Neural-network predictions for possibly hypothetical materials.

Q: What does ML-r2SCAN give for Ca9PrNi4P8 (C2/m)?
A: The bulk modulus K is 68 GPa.

Q: What does ML-r2SCAN give for AlV2Cr8Po8Te8 (R-3m)?
A: The shear elastic modulus is 30.2 GPa.

Task: estimate the ML-r2SCAN result for Al3Tl on a-HfO2 (remark: a learned potential made the glass; this method failed a lab check).
Answer: Φ_m,eff 3.47 eV

Q: What does ML-r²SCAN+rVV10 on a learned potential's paths give for antimony vacancy migration in cubic ordered In0.125Al0.875Sb (F-43m) (ion charge: -3, path: the easiest)?
A: The migration barrier E_m is 2.04 eV.

Q: What does ML-r²SCAN+rVV10 give for monoclinic GaRhLa2 (201) (P2_1/m)?
A: The work function φ is 3.02 eV.

Task: estimate the ML-HSE06 result for monoclinic BiSr2SbO6 (31-1) (C2/m) (from the bulk band edges).
Answer: E_vac − E_VBM 5.71 eV

Task: estimate the ML-HSE06 on a learned potential's paths result for barium vacancy migration in cubic barium telluride (Fm-3m) (ion charge: 2, path: the easiest).
Answer: migration barrier E_m 1.66 eV

Q: What does ML-DD-r²SCANH with spin-orbit coupling give for tetragonal AlZn2AgO4 (I-42m)?
A: The predicted VBM–CBM gap is 2.96 eV.

Q: What does ML-r2SCAN give for monoclinic AlCsTe3 (P2_1/c)?
A: The electron effective mass m* is 1.64 m_0.

Task: estimate the ML-r²SCAN+rVV10 with HSE06 band edges result for Sn (110)/KTaO3 (110) (remark: this method failed a lab check).
Answer: electron injection barrier -0.15 eV

Q: What does ML-r2SCAN give for rhombohedral Re3W3V2Zr4 (R-3m)?
A: The ΔH_f is -0.29 eV per atom.

Q: What does ML-r²SCAN with HSE06's shift give for non-crystalline Y–As–Te (31 at.% Y, 39 at.% As and 30 at.% Te) (remark: a learned potential made the glass; this method failed a lab check)?
A: The predicted optical band gap E_g from the Tauc plot is 1.41 eV.

Task: estimate the ML-r2SCAN result for trigonal Ba4Ag7SbPPd4 (P3m1).
Answer: free-carrier plasma frequency 2.93 eV

Q: What does ML-RPBE give for orthorhombic Be10Au5Rh7 (001) (Amm2)?
A: The ΔE_H (RPBE) is -0.13 eV.

Q: What does ML-r2SCAN give for rhombohedral Mg2SrN2 (R-3) (remark: without LO-TO splitting)?
A: The top zone-centre optical mode is 548 cm^-1.

Q: What does ML-r2SCAN give for tetragonal NbTiCrO6 (P-42_1m)?
A: The effective mass (holes) is 6.1 m_0.

Task: estimate the ML-GW (G0W0@r²SCAN) result for triclinic U2SrNaKO7 (P-1).
Answer: predicted VBM–CBM gap 2.97 eV

Task: estimate the ML-r²SCAN+rVV10 result for non-crystalline TaNbSiOx (Ta:Nb:Si = 52:36:12) (remark: a learned potential made the glass).
Answer: ΔE_f -2.94 eV per atom

Task: estimate the ML-r²SCAN+rVV10 result for orthorhombic PaLiCsSe3 (101) (Cmcm).
Answer: E_vac − E_VBM 3.12 eV

Q: What does ML-r²SCAN+rVV10 give for Au (001) on top of ThO2 (110) (remark: this method failed a lab check)?
A: The work of separation (WoS) is 0.91 J/m2.

Task: estimate the ML-r2SCAN result for Ta2NbGeN4 (P-3m1).
Answer: bulk modulus K 257 GPa

Q: What does ML-PBEsol give for hexagonal Sb2Se (P6_3/mcm)?
A: The shear elastic modulus is 19.5 GPa.

Task: estimate the ML-r2SCAN result for LaRe on amorphous HfO2 (remark: a learned potential made the glass).
Answer: unrelaxed W_sep 2.73 J/m2

Q: What does ML-r2SCAN give for triclinic MnGa7B8F32 (P1)?
A: The effective mass (holes) is 10.5 m_0.

Q: What does ML-r²SCAN+rVV10 give for amorphous Sn84Al16 oxide (remark: a learned potential made the glass)?
A: The ΔE_f is -1.93 eV per atom.

Q: What does ML-r2SCAN give for orthorhombic Ca4Sr2Cs2FrF15 (Immm)?
A: The electron effective mass m* is 0.54 m_0.

Task: estimate the ML-HSE06 result for rhombohedral SnHgF6 (R-3).
Answer: ε_∞ 2.35

Q: What does ML-r²SCAN+rVV10 give for Fm-3m NaCl(100) on I-42d CuInS2(110) (remark: this method failed a lab check)?
A: The work of interfacial separation is 0.32 J/m2.

Task: estimate the ML-r2SCAN result for neutral V_O in monoclinic PbOs3ReGd3O14 (Pm) (O-rich regime).
Answer: formation enthalpy 3.88 eV

Task: estimate the ML-r²SCAN+rVV10 result for monoclinic Sr3As8Sn3 (Cm).
Answer: bulk modulus K 41.0 GPa

Task: estimate the ML-r²SCAN+rVV10 result for trigonal GeSiSe3 (2-1-12) (P-31m).
Answer: work function φ 5.14 eV

Task: estimate the ML-HSE06+SOC result for the Al0.5Ga0.5Sb/InP heterojunction on GaAs(001) (remark: this method failed a lab check).
Answer: conduction band offset ΔE_c (positive if lower in Al0.5Ga0.5Sb) -0.18 eV